AgGa₄Mg₃ (space group C2/m)
functional: ML-DFT-r2SCAN
B_0: 61 GPa

Cd₄ZnTe₅ (space group R3m), Cd/Zn site exchange, charge: 0
functional: ML-r2SCAN+rVV10
antisite pair formation energy (nearby sites): -0.13 eV

single-layer WS₂/RhTe₂
functional: ML-r2SCAN+rVV10
ideal work of separation (unrelaxed): 0.30 J/m2

Ti₃NSe (space group Cmcm)
functional: ML-DFT-r2SCAN
Drude plasma energy ħΩ_p: 3.17 eV

Ge–GaAs₀.₅P₀.₃₇₅Sb₀.₁₂₅ heterointerface, coherently strained to (001)-oriented InP
functional: ML-HSE06 with spin–orbit coupling
remark: this method failed a lab check
conduction-band offset (second layer minus the first layer): 0.25 eV

LaSi₂O₇(100) (space group P2₁), from the bulk band edges
functional: ML-r2SCAN+U
ionization potential: 7.40 eV

crystalline Mo₃PdN₄ on amorphous HfO₂
functional: ML-DFT-r2SCAN
remark: a learned potential made the glass
work of separation W_sep without relaxation: 2.03 J/m2

PtTiO4 (space group P2/c), (100) surface
functional: ML-DFT-r2SCAN
ionization potential: 6.69 eV

melt-quenched amorphous Si₀.₈₂Y₀.₁₂Ti₀.₀₆O₁.₃₄N₀.₄
functional: ML-DFT-HSE06
remark: a learned potential made the glass
estimated band gap including tail states: 3.67 eV

SrCaPd₂Rh₄ (space group Amm2)
functional: ML-DFT-r2SCAN
Drude plasma energy ħΩ_p: 3.62 eV

LaPrCuAl (space group F4̄3m)
functional: ML-DFT-r2SCAN
Drude plasma energy ħΩ_p: 3.11 eV

melt-quenched amorphous (Al₂O₃)₀.₃₆₁(ZrO₂)₀.₂₄₅(MgO)₀.₂₁₈(HfO₂)₀.₁₇₇
functional: ML-DFT-r2SCAN
remark: a learned potential made the glass
low-frequency dielectric constant: 13.0